ML estimates for possibly hypothetical materials:

| Formula | Space group | System | Functional | Remark | Result |
|---|---|---|---|---|---|
| Sn4Se4Br | P-3m1, no. 164 | - | ML-HSE06 hybrid DFT | - | estimated energy gap 0.00 eV |
| amorphous Si43Mg23Ta18Sc16 oxide | - | - | ML-r2SCAN meta-GGA | a learned potential made the glass | estimated E_g (with band tails) 4.09 eV |
| Hf2Ce2N3 | C2/m | neutral N vacancy, N-rich | ML-r2SCAN meta-GGA | - | formation energy 4.31 eV |
| Ga0.0625In0.9375As–GaP0.25As0.75 heterointerface, strained to GaAs (001) | - | - | ML-HSE06 + SOC | this method failed a lab check | band offset VBM(first layer) − VBM(second layer) 0.40 eV |
| La4Rh3/InAlP2 (001) Schottky contact | - | - | ML-r2SCAN meta-GGA | - | interfacial energy -1.26 J m⁻² |
| Hf2GeSiTe2 | P-4m2, no. 115 | - | ML-HSE06 hybrid DFT | - | estimated energy gap 0.00 eV |
| ScRh2Al2 | Pmmn, no. 59 | (101) facet | ML-RPBE | - | *CO adsorption energy ΔE from RPBE -1.52 eV |
| BaCaSn | P4/nmm, no. 129 | - | ML-r2SCAN meta-GGA | without LO-TO splitting | ω_max(Γ) 190 cm^-1 |
| TlPt2Se3 | P-3m1, no. 164 | As_Se | ML-r2SCAN with HSE06 band edges | further charges may be stable | (0/+) donor level above the valence band 0.02 eV |
| VGa12Al6 | P-3 | - | ML-r2SCAN meta-GGA | - | ΔH_f 0.03 eV atom⁻¹ |
| La3LuO6 | R-3 | O migration by the interstitial mechanism, charge: -2, path: the easiest | ML-HSE06 on a learned potential's paths | - | diffusion barrier 1.18 eV |
| A15 W | - | dilute Sc impurity | ML-r2SCAN meta-GGA | - | dissolution energy from the elemental solute 0.52 eV |
| Y2Pt2O7 | P21 | (10-1) surface, from the bulk band edges | ML-HSE06 hybrid DFT | - | ionisation energy 6.29 eV |
| Ru2B3/Ga2AsP (001) Schottky contact | - | - | ML-r2SCAN meta-GGA | - | interfacial energy 1.32 J m⁻² |
| Sb2Ge2O7 | C2/m | interstitial O | ML-r2SCAN with HSE06 band edges | further charges may be stable | (0/+) donor level above the valence band 0.55 eV |
| Ti2WB4 | Imm2, no. 44 | (101) facet | ML-r2SCAN meta-GGA | - | work function φ 4.18 eV |